Estimates only: a machine-learned model predicted what each named method would give, and no value below is a calculation or measurement. Some random noise has been added.

Density functional theory with estimated HSE06 puts the binding energy of the complex (neutral pair from neutral constituents, energy released on pairing) for a titanium–hydrogen defect pair (Ti<sub>i</sub>–H<sub>i</sub>) in 4H-SiC at 2.23 eV.
The estimated HSE06 prediction for the E$_{b}$ for neutral pair from neutral constituents (positive means attraction) of the (Sb$_\text{O}$ + Sb$_\text{Si}$) complex in zirconium(IV) silicate (I4$_{1}$/amd, tetragonal) is 4.55 eV.
In the case of the C-W pair (C_i–W_i) in zincblende CdTe (F-43m), the E_b (neutral pair from neutral constituents, > 0 is attractive) from estimated HSE06 is 4.6 eV.
The estimated HSE06 result for the E_bind (positive if bound) for neutral defects of a defect pair of the Zn interstitial and Ni substituting for Si in 3C-carborundum is 4.8 eV.
We consider Au on Ga's site next to P on In's site in CuAu-I ordered InGaAs2 (P-4m2, an ordered alloy), for which the estimated HSE06 pairing energy (neutral pair from neutral constituents, energy released on pairing) is 1.5 eV.
If you need the E_bind (positive if bound) for neutral defects for a vacancy of O next to Li on Sn's site in alpha-SnO (P4/nmm), estimated HSE06 gives 2.1 eV.
The short answer is that the estimated HSE06 binding energy Eb (neutral defects, > 0 is attractive) for La incorporated on the Ga sublattice paired with Ni incorporated on the Ga sublattice in monoclinic Ga2O3 is 0.3 eV.
Result for a Br atom occupying an As lattice site complexed with an Ag atom occupying an Al lattice site in zinc-blende AlAs (No. 216), estimated HSE06 level, pair binding energy (neutral pair from neutral constituents, positive if bound): about 2.7 eV.
Result for a pair made of a vacancy on the Ga sublattice and interstitial F in zinc-blende GaP (F4̄3m, cubic), estimated HSE06 level, association energy (energy released on pairing) for neutral pair from neutral constituents: 2.5 eV.
Q: What is the estimated HSE06 pairing energy for neutral defects (energy cost of separating the pair) for Mo_Hf-Co_i in HfSiO4 (I41/amd)? A: 4.7 eV.
We consider the chlorine-selenium pair (Cl_S–Se_S) in tungstenite (WS2) (P63/mmc), for which the estimated HSE06 binding energy Eb (energy cost of separating the pair) for neutral defects is about 0.4 eV.
Estimated HSE06 association energy (positive if bound) for neutral pair from neutral constituents for the O–Cu complex (Oᵢ–Cuᵢ) in tetragonal SnO: about -0.06 eV.
The estimated HSE06 functional places the binding energy (positive if they attract) (between neutral defects) for a nearest-neighbor Fe_i–Ni_i pair in zircon-type HfSiO4 at about 0.7 eV.
Using estimated HSE06, we find that the binding energy of the complex for neutral defects (positive if bound) for substitutional chlorine on the sulfur site next to substitutional palladium on the zinc site in zinc-blende ZnS (F-43m) is 1.5 eV.
Using estimated HSE06, we find that the pair dissociation energy (energy needed to split the neutral pair into isolated neutral defects) for the 1NN complex of Ti at a site normally held by W with Cr substituting for W in monolayer WSe$_{2}$ is 1.1 eV.
Q: What is the estimated HSE06 complex binding energy for neutral defects (> 0 is attractive) for F incorporated on the O sublattice complexed with S in an interstitial position (F_O–S_i) in sinoite (Si2N2O)? A: about 4.7 eV.
The complex binding energy (neutral pair from neutral constituents, positive if bound) for Bi on O's site next to Li on Ce's site in ceria (CeO2) (Fm-3m), according to estimated HSE06, is about 5.8 eV.
For the (Mo(La)–V(La)) defect complex in rhombohedral lanthanum aluminate (R-3c), the estimated HSE06 binding energy for neutral defects (positive means attraction) is 1.8 eV.
